monoclinic K₁₆Ge₇CSe₈S₁₆ in Cm, monoclinic was studied in ML-hybrid DFT (HSE06), where its predicted E_gap equals 2.88 eV. monoclinic In₃Ge₅ in P2₁/m, monoclinic was studied in ML-r2SCAN+rVV10, where its formation energy equals 0.05 eV per atom. the Co(10-10)–h-BN monolayer interface was studied in ML-r2SCAN+rVV10 with HSE06 band edges (remark: this method failed a lab check), where its Schottky barrier height for electrons equals 2.43 eV. Within ML-DD-RSH-CAM, Mg on Bi's site in SrBiO2Br in Cmcm (remark: further charges may be stable) is found to have a (0/-) charge transition level above the VBM of 1.66 eV. RaBi in C2/m was studied in ML-r2SCAN+rVV10, where its ħω_p equals 0.91 eV. Within ML-r2SCAN+rVV10 with HSE06 band edges, Pmmn Cu3Al(100) on P-3m1 Ba5Nb4O15(0001) (remark: this method failed a lab check) is found to have a Schottky barrier height for electrons of 0.44 eV. the rhombohedral Bi(0001)/orthorhombic SrHfO₃(010) interface, coincidence cell 3 was studied in ML-r2SCAN+rVV10 with HSE06 band edges (remark: this method failed a lab check), where its Schottky barrier height for electrons equals 2.95 eV. the (010) orthorhombic WScAs₃ surface in Pbcm, orthorhombic was studied in ML-DFT (r2SCAN), where its r2SCAN-calculated oxygen adsorption energy ΔE_O equals -0.77 eV. Y2Pt2Ge in C2/c was studied in ML-DFT (r2SCAN), where its ħω_p equals 2.45 eV. Within ML-r2SCAN+rVV10, the ZrSiTe–MoSSe monolayer (Se side down) interface is found to have a work of adhesion W_adh for rigid separation of 0.29 J/m2. Within ML-DFT (r2SCAN), the (103) surface of InGeF5 in Immm is found to have an ionization potential (IP) of 7.10 eV. Within ML-r2SCAN+rVV10, K2Ag3Br5 in C2/m is found to have a me* of 0.34 mₑ.